Estimated by a model fitted to DFT

With ML-estimated HSE06, we obtain for I on Si's site next to Zn on Si's site in 4H-SiC (P63mc) an E_bind ((I_Si–Zn_Si)⁺¹ formed from I_Si⁺³ + Zn_Si⁻², > 0 is attractive) of 2.52 eV.

Calculations on interstitial Mo (Moᵢ) diffusion in cubic CdTe (F4̄3m, cubic) (zinc-blende, net charge +4) with surrogate r2SCAN yield a migration barrier of 1.25 eV.

Calculations on the (Ga_Al–Cᵢ) defect complex in zinc-blende AlAs (F4̄3m, cubic) with ML-HSE06 yield an E_bind ((Ga_Al–Cᵢ)⁰ formed from Ga_Al⁰ + Cᵢ⁰, > 0 is attractive) of 0.21 eV.

With surrogate HSE06, we obtain for the (Hf_Ga–S_N) defect complex in alpha-GaN an E_bind (neutral pair from neutral constituents, > 0 is attractive) of -0.75 eV.

Calculations on the (Se_O–Liᵢ) defect complex in bixbyite In₂O₃ (Ia3̄, cubic) with surrogate HSE06 yield an E_bind (neutral pair from neutral constituents, > 0 is attractive) of 0.1 eV.

With surrogate HSE06, we obtain for the (Cl_N–N_B) defect complex in h-BN (P6₃/mmc, hexagonal) an E_bind (n-type limit, E_F = E_c, > 0 is attractive) of 3.96 eV.

With ML-HSE06, we obtain for interstitial H next to interstitial Na in HfZrO4 (Pc) (an ordered alloy) an E_bind ((Hᵢ–Naᵢ)⁰ formed from Hᵢ⁻¹ + Naᵢ⁺¹, > 0 is attractive) of 0.41 eV.

Calculations on the (Hf_Zn–V_Ga) defect complex in monoclinic InGaZnO₄ (P2/m, monoclinic) (ordered alloy) with ML-predicted HSE06 yield an E_bind (neutral pair from neutral constituents, > 0 is attractive) of 4.57 eV.

Calculations on O on Se's site next to Sn on Zn's site in zinc-blende ZnSe (F-43m) with surrogate HSE06 (remark: shallow levels aren't counted) yield a (0/+2) level relative to the valence band maximum of 1.39 eV.

With estimated HSE06, we obtain for Na on Hf's site next to Sc on Hf's site in HfO2 (Pca21) (remark: shallow levels aren't counted) a (−1/0) level relative to the valence band maximum of 1.01 eV.

Calculations on the (Be_Si–Mg_Si) defect complex in β-Si₃N₄ with ML-HSE06 (remark: shallow levels aren't counted) yield a (0/+1) level relative to the valence band maximum of 0.21 eV.

Calculations on the (Cuᵢ–Hᵢ) defect complex in zinc-blende GaAs (F4̄3m, cubic) with ML-predicted HSE06 yield an E_bind ((Cuᵢ–Hᵢ)⁰ formed from Cuᵢ⁺¹ + Hᵢ⁻¹, > 0 is attractive) of 0.97 eV.